## La3Mn4As7 (space group C2/m, No. 12), paired As-on-Mn and Mn-on-As antisites, charge: 0
ML-DFT (r2SCAN) results
energy required to interchange two atoms on nearby lattice sites: 2.52 eV

## glassy Al0.5B0.31Si0.19Ox
ML-r2SCAN+rVV10 results
remark: a learned potential made the glass
gravimetric density: 2.53 g/cc

## SiGe (Ge content 56.25%)/SiGe (Ge content 59.375%) heterostructure, strained to GaAs (001)
ML-HSE06 with spin–orbit coupling results
remark: this method failed a lab check
conduction band offset (Si0.40625Ge0.59375 relative to Si0.4375Ge0.5625): 0.04 eV

## Zr3Nb4N8 (space group P2/m, No. 10), neutral N vacancy defect, nitrogen chemical potential at its upper limit
ML-DFT (r2SCAN) results
formation enthalpy: 2.26 eV

## SiO2/HfO2 (amorphous, oxide dipole layer with Pr/Nd = 75/25)
ML-DFT (r2SCAN) results
remark: a learned potential made the glass; this method failed a lab check; the HfO2 is largely crystalline
ΔVT: -0.608 V

## monolayer MoTe2 on Sb(01-12)
ML-r2SCAN+rVV10 with HSE06 band edges results
remark: this method failed a lab check
electron injection barrier: 0.53 eV

## NbNi8 (space group I4/mmm, No. 139)
ML-DFT (r2SCAN) results
bare plasma frequency ωpl: 3.83 eV

## Mg5Te3Se2 (space group I-4m2, No. 119), Mg self-interstitial
ML-r2SCAN with HSE06 band edges results
remark: further charges may be stable
(+1/0) donor level above the valence band: 2.79 eV

## β-(Al0.125Ga0.875)2O3/β-Al0.75In0.5Ga0.75O3 heterostructure, strained to β-AlGaO3 (001)
an ML model of a dielectric-dependent hybrid with spin–orbit coupling results
remark: this method failed a lab check
conduction band offset (β-Al0.75In0.5Ga0.75O3 relative to β-Al0.25Ga1.75O3): -0.26 eV

## I4/mmm Cs2HgO2(001) on C2/c CaAl4O7(11-1)
ML-r2SCAN+rVV10 results
remark: this method failed a lab check
interface separation energy: 0.85 J m-2

## zirconium thallium carbide(01-12) surface (space group R-3m, No. 166)
ML-DFT (r2SCAN) results
work function: 3.58 eV

## ferrous dithionate (space group C2, No. 5)
ML-DFT (r2SCAN) results
remark: without LO-TO splitting
maximum zone-center phonon frequency (no LO-TO splitting): 1199 1/cm